Estimates, from a fitted model

For each compound: ML-estimated band gap [eV]; ML-estimated heat conductivity [W/(cm K)]; ML-estimated bulk modulus B [GPa]; ML-estimated modulus of rigidity [GPa]
HgTlP3S6 is 2.33 0.008 20 10.6
ScPS3.3Te0.7 is 1.87 0.021 26 14.3
Mg0.3Cu0.7O is 1.00 0.060 100 59
KFe2NdO5 is 1.89 0.041 130 64
orthorhombic CdCs2Se2 (Pbam, #55) is 3.11 0.0060 18 7.9
tetragonal CdIn2Te0.4Se3.6 (P-42m, #111) is 1.48 0.018 34 16.0
As8H2O11 is 4.02 0.023 20 12.9
Rb0.04Na1.96S (Fm-3m) is 2.50 0.053 30 17.3
Ge0.98Bi0.02O2 is 4.63 0.25 110 67
Br7Nd2Rb is 4.54 0.0047 20 9.9
Zn0.92Cd0.08I2 is 4.09 0.010 15 7.8
orthorhombic SrC6N8 (Imm2, #44) is 4.74 0.043 28 13.7
In2RbBr7 is 3.75 0.0050 11 5.6
La0.96Nd0.04H0.2O1.4 is 4.62 0.020 110 49.9
Ba0.95Sr0.05Mg2H8Os is 2.45 0.025 48 35.0
Y0.0384Al0.6016In0.13Ga0.23N is 4.01 0.08 180 98